Estimates for ideal, clean interfaces

{"formula": "R-3c Ti2O3(0001) on Fm-3m YH2(111)", "xc": "ML-estimated r²SCAN+rVV10", "work of separation (WoS) [J m-2]": 1.3}
{"formula": "Fm-3m Al(100) on P4/mmm Sr2Nb5O9(001)", "xc": "ML-estimated r²SCAN+rVV10", "work of separation (WoS) [J m-2]": 1.1}
{"formula": "orthorhombic Zr3AlN(010)/hexagonal Pt2Si3(0001) interface", "xc": "ML-estimated r²SCAN+rVV10", "work of separation (WoS) [J m-2]": 4.3}
{"formula": "cubic MgAu(110)/rhombohedral MgAl2Se4(0001) interface", "xc": "ML-estimated r²SCAN+rVV10", "remark": "this method failed a lab check: work of separation", "work of separation (WoS) [J m-2]": 0.4}
{"formula": "cubic LuIr2(100)/tetragonal SnO(001) interface", "xc": "ML-estimated r²SCAN+rVV10", "remark": "this method failed a lab check: work of separation", "work of separation (WoS) [J m-2]": 1.9}
{"formula": "Rh(111) in contact with LaInO3(010)", "xc": "ML-estimated r²SCAN+rVV10", "remark": "this method failed a lab check: a work of adhesion's change between two substrates", "interfacial cleavage energy [J m-2]": 2.2}
{"formula": "hexagonal ThIr5(0001)/monoclinic TaSb2(001) interface", "xc": "ML-estimated r²SCAN+rVV10", "work of separation (WoS) [J m-2]": 4.8}
{"formula": "trigonal Li2CeN2(0001)/hexagonal MoTe2(0001) interface", "xc": "ML-estimated r²SCAN+rVV10", "work of separation (WoS) [J m-2]": 0.5}